Estimates, from a fitted model

Columns: ML-estimated Debye temperature [K]; ML-estimated modulus of compression [GPa]; ML-estimated fusion temperature [K]; ML-estimated thermal conductivity [W/(m K)]; ML-estimated enthalpy of formation [eV per atom]
Mn0.04Co0.96Bi3 | 135 56 701 3.71 0.04
LaAl2Ni2 | 288 90 1409 18.7 -0.56
Er0.05Sc0.95RhGe | 376 150 1915 11.8 -1.04
MgCr2As2 (space group I4/mmm) | 296 74 1423 9.3 -0.38
SiV4S8 | 399 90 1634 2.15 -1.07
In2Bi4Hg4S13 | 179 42 967 0.52 -0.38
HoMo2S10TlW2 | 274 65 1541 2.32 -1.01
NdLi3P2 | 455 56 1639 2.95 -1.14
V0.96Ta0.04 | 363 170 2066 23.8 -0.06
Ba2Sr2S2OF2 | 265 55 1657 1.55 -3.14
Sn3Ta3S5 | 243 80 1495 16.4 -0.90
LiAlGa | 386 57 874 35.8 -0.23
SrAgTe3Bi | 166 35 1076 0.497 -0.71
K0.8Ba0.2NbO3 | 484 130 1616 2.43 -2.87
CdP | 257 66 1019 2.34 -0.17
LaFePO0.86F0.14 | 359 100 1790 3.26 -2.14
Y3Al5Se12 (space group Ia-3d) | 286 59 1428 2.10 -1.48
Co0.2Fe2.8Si | 483 180 1546 14.7 -0.26
Cs4Sb2Cu7 (space group R-3m) | 146 24 933 1.53 -0.18
Zn3(IS4)2 (space group P-4n2) | 208 21 774 1.37 -0.47
AuBr2I | 102 13 415 0.58 -0.16
Tm3Co29Ge4B10 | 453 200 1597 6.5 -0.36
Fe0.9Ga0.1 (space group Im-3m) | 408 140 1487 22.2 -0.05
CoLaC2 | 446 150 1853 6.1 -0.34